However they are worded, all statements below give machine-learned estimates of the named method's results, not calculations or measurements. Some random noise has been added.

Q: What is the surrogate r2SCAN energy of segregation (dopant at the optimal interface site minus dopant in the semiconductor) for Ge substituting for Si where PdGa meets Si(001) (remark: an idealized interface)? A: -0.2 eV.
We report the surrogate r2SCAN interface segregation energy for TaRu on SiGe(001) with the Zn-on-Si substitution at the interface (remark: an idealized interface) as about -1.0 eV.
When N occupying one Ge site at the buried interface of Y3Si5-covered Ge(110) (remark: an idealized interface) is treated with surrogate r2SCAN, the energy of segregation (dopant at the optimal interface site minus dopant in the semiconductor) is -3.8 eV.
Turning to Be substituting for Si at the interface of ZrIr3 (relaxed from COD 1523584) on Si(111) (remark: an idealized interface), the surrogate r2SCAN energy of segregation (dopant at the optimal interface site minus dopant in the semiconductor) amounts to -1.5 eV.
Within surrogate r2SCAN, the dopant segregation energy (positive if the dopant prefers the semiconductor interior to every interface site) for interstitial Na at the boundary between Si(110) and a film of TaIr3 (relaxed from COD 1538001) (remark: an idealized interface) comes to -1.5 eV.
Modelling one Zn atom in place of a host Si atom at the interface that SiGe(110) forms with CoSi (FeSi type) (remark: an idealized interface) with surrogate r2SCAN, one finds that the solute segregation energy (energy with the dopant at its preferred interface site less that with it in the semiconductor) is about -0.7 eV.
The surrogate r2SCAN prediction for the best-site segregation energy of a single Ti interstitial at the junction of PtAl2 and Si(110) (remark: an idealized interface) is -2.6 eV.
Note that the surrogate r2SCAN segregation energy (energy change on moving the dopant from inside the semiconductor to its most stable interface site) for an extra H atom between lattice sites at the boundary between Ge(111) and a film of Bi (remark: an idealized interface) is about -0.7 eV.
The surrogate r2SCAN prediction for the segregation energy (dopant energy at the best interface site minus that inside the semiconductor) of In on the Si sublattice at the junction of Lu (hcp) and Si(111) (remark: an idealized interface) is -1.9 eV.
For W at an interstitial site at the buried interface of Nb3Ge-covered SiGe(110) (remark: an idealized interface), the surrogate r2SCAN interface segregation energy (referenced to the dopant inside the semiconductor, negative if the best interface site attracts it) is about -2.21 eV.
Checked the surrogate r2SCAN interface segregation energy (referenced to the dopant inside the semiconductor, negative if the best interface site attracts it) for a substitutional Te atom at the buried interface of WB (relaxed from COD 9008954)-covered Si(001) (remark: an idealized interface) and got about -1.6 eV.
Method: surrogate r2SCAN; property: best-site segregation energy; structure: a single Ta interstitial at the interface of Ti3Au (relaxed from COD 1510314) on Si(001) (remark: an idealized interface); value: about -2.8 eV.
As for S on the Si sublattice at the buried interface of Zr5Ge3-covered Si(110) (remark: an idealized interface), the energy of segregation (dopant at the optimal interface site minus dopant in the semiconductor) with surrogate r2SCAN comes out at about -3.3 eV.
